Compound, Space group, Method, Average volume per atom [Å³/atom]
Ag3PdIrO4, P31m, ML-DFT (r2SCAN), 13.6